Rough figures, taken from calculations and perturbed at random

* alpha-Al2O3, nearest-neighbor pair of Zr at an Al site and C in place of one Al atom: approximate HSE06 (remark: C_Al–Zr_Al(-4) has rearranged away from the named sites; the host may rearrange around C_Al–Zr_Al(-4); the host may rearrange around C_Al(-3)) complex binding energy, C_Al(-3) + Zr_Al(-1) → C_Al–Zr_Al(-4) 3.86 eV